Surrogate-model predictions

P6/mmm LaZn₅(112̄1)/R3̄m KLaTe₂(101̄4) stack by ML-r²SCAN+rVV10 (remark: this method failed a lab check: work of separation) -> W_sep 1 J m-2
I4/mmm NbPd₃(001)/Pm3̄m RuAl(100) stack by ML-r²SCAN+rVV10 -> W_sep 6.1 J m-2
I4₁md NbP(101)/R3̄m Sr₂NBr(0001) stack by ML-r²SCAN+rVV10 (remark: this method failed a lab check: work of separation) -> W_sep 0.3 J m-2
R-3m PtTe(0001) on Pmn21 Ag3AsS4(010) by ML-r²SCAN+rVV10 (remark: this method failed a lab check: work of separation) -> W_sep 0.4 J m-2
I4/mmm K₂UO₄(001)/I4/mmm BaO₂(110) stack by ML-r²SCAN+rVV10 -> W_sep 0.6 J m-2
P3̄m1 SrZn₂P₂(0001)/Cmc2₁ HfGeTe₄(010) stack by ML-r²SCAN+rVV10 -> W_sep 0.3 J m-2
P6̄2m Pd₂Ge(112̄1)/P6₃/mmc Ti₃Al(101̄0) stack by ML-r²SCAN+rVV10 -> W_sep 3.7 J m-2
I4/mmm TiAl₃(001)/P6₃/m Si₃N₄(101̄0) stack by ML-r²SCAN+rVV10 (remark: this method failed a lab check: work of separation) -> W_sep 2.8 J m-2
P6₃/mmc Mg(101̄0)/I4/mmm Sr₂ZnN₂(110) stack by ML-r²SCAN+rVV10 (remark: this method failed a lab check: work of separation) -> W_sep 1.1 J m-2
I4₁/amd Sn(100)/Pm3̄m SmRh(111) stack by ML-r²SCAN+rVV10 -> W_sep 2.5 J m-2
Cmcm Nb₂B₃(111)/Fm3̄m Ca(111) stack by ML-r²SCAN+rVV10 -> W_sep 2.3 J m-2
Fm-3m Co2MnGa(110) on Im-3m Nb(111) by ML-r²SCAN+rVV10 -> W_sep 4.1 J m-2
P4₂/mnm IrO₂(110)/Fd3̄m ScNi₂(100) stack by ML-r²SCAN+rVV10 -> W_sep 4.4 J m-2
Pm3̄m NdCd(100)/Pnma Ni₂Si(001) stack by ML-r²SCAN+rVV10 -> W_sep 3.6 J m-2
I4/mmm HfH₂(112)/Im3̄m Na(110) stack by ML-r²SCAN+rVV10 -> W_sep 1 J m-2
Fe(110)/Si-terminated V₃Si(111) interface by ML-r²SCAN+rVV10 (remark: this method has passed no lab check, and failed one on pairs that react) -> W_sep 4.3 J m-2